Machine-learning estimates, not calculations

silicon carbide in P63mc, diffusion of interstitial Cd, 4H, +1 charge state | ML-predicted r2SCAN | migration barrier 1.16 eV
TiO2 in P42/mnm, Zn migration by the vacancy mechanism, rutile, on Ti's site, paired with a vacancy of Ti, charge -4 | ML-predicted r2SCAN | migration barrier 1.73 eV
SiGe in F-43m, diffusion of interstitial Y, ordered zinc-blende, +1 charge state | ML-predicted r2SCAN | migration barrier 1.78 eV
indium oxide in Ia-3, diffusion of interstitial Ge, bixbyite, +4 charge state | ML-r2SCAN | migration barrier 1.49 eV
cadmium telluride in F-43m, migration of the Mo_Cd–Va_Cd pair, zinc-blende, +2 charge state | ML-r2SCAN | migration barrier 1.67 eV
magnesium oxide in Fm-3m, diffusion of interstitial Mn, rock-salt, +1 charge state | ML-estimated r2SCAN | migration barrier 0.43 eV
rutile tin dioxide, Re–vacancy pair moving on the Sn sublattice, q = -3 | ML-HSE06 | migration barrier 3.89 eV
gallium antimonide in F-43m, diffusion of interstitial Re, zinc-blende, +1 charge state | surrogate r2SCAN | migration barrier 1.08 eV
lanthanum oxide in P-3m1, diffusion of interstitial Pd, hexagonal, neutral | surrogate HSE06 | migration barrier 0.77 eV
molybdenum disulfide in P63/mmc, diffusion of interstitial vanadium, bulk 2H, +2 charge state | ML-predicted r2SCAN | migration barrier 1.41 eV
zinc telluride in F-43m, diffusion of interstitial As, zinc-blende, neutral | ML-estimated r2SCAN | migration barrier 0.39 eV
zinc oxide in P63mc, diffusion of interstitial Al, wurtzite, +1 charge state | estimated r2SCAN | migration barrier 1.1 eV
BAs in F-43m, Be migration by the interstitial mechanism, zinc-blende, charge 0 | estimated HSE06 | migration barrier 1.08 eV
cuprous oxide in Pn-3m, diffusion of interstitial Ge, cuprite, +2 charge state | ML-predicted r2SCAN | migration barrier 0.63 eV
alumina in R-3c, diffusion of interstitial Zn, corundum, neutral | ML-predicted r2SCAN | migration barrier 1.44 eV
TaN in P-6m2, Mg migration by the vacancy mechanism, WC-type, on N's site, paired with a vacancy of N | ML-predicted r2SCAN | migration barrier 4.8 eV
lithium tantalate in R3c, diffusion of interstitial Pt, rhombohedral, neutral | estimated r2SCAN | migration barrier 0.99 eV
tantalum in Im-3m, migration of the Br_Ta–Va_Ta pair, bcc | estimated r2SCAN | migration barrier 1.17 eV
boron nitride in P63/mmc, diffusion of interstitial Cr, hexagonal, +1 charge state | ML-predicted r2SCAN | migration barrier 0.38 eV
tantalum carbide in Fm-3m, migration of the Ni_C–Va_C pair, rock-salt | ML-r2SCAN | migration barrier 3.84 eV
hafnium silicate in I41/amd, migration of the S_O–Va_O pair, zircon-type, -2 charge state | surrogate HSE06 | migration barrier 4.51 eV
silicon in Fd-3m, diffusion of interstitial Al, diamond-cubic, -1 charge state | ML-estimated r2SCAN | migration barrier 1.06 eV
Sc2O3 in Ia-3, Fe migration by the vacancy mechanism, bixbyite, on Sc's site, paired with a vacancy of Sc, charge +2 | ML-estimated HSE06 | migration barrier 2.63 eV
germanium in Fd-3m, diffusion of interstitial Br, diamond-cubic, +3 charge state | ML-predicted r2SCAN | migration barrier 1.75 eV
gallium oxide in C2/m, diffusion of interstitial P, β-phase, -1 charge state | ML-r2SCAN | migration barrier 0.87 eV
zinc selenide in F-43m, diffusion of interstitial Ti, zinc-blende, +2 charge state | ML-r2SCAN | migration barrier 1.24 eV
gallium phosphide in F-43m, diffusion of interstitial Ru, zinc-blende, +4 charge state | ML-estimated HSE06 | migration barrier 1.83 eV
aluminum nitride in P63mc, migration of the C_Al–Va_Al pair, wurtzite, -2 charge state | ML-estimated r2SCAN | migration barrier 2.64 eV
germanium dioxide in P42/mnm, diffusion of interstitial Sb, rutile, +5 charge state | surrogate r2SCAN | migration barrier 2.1 eV
calcium fluoride in Fm-3m, diffusion of interstitial Pd, fluorite-type, neutral | ML-r2SCAN | migration barrier 0.77 eV
tungsten disulfide in P63/mmc, diffusion of interstitial Cl, bulk 2H, -1 charge state | estimated HSE06 | migration barrier 0.98 eV
nickel disilicide in Fm-3m, migration of the K_Ni–Va_Ni pair, fluorite-type | ML-estimated r2SCAN | migration barrier 3.43 eV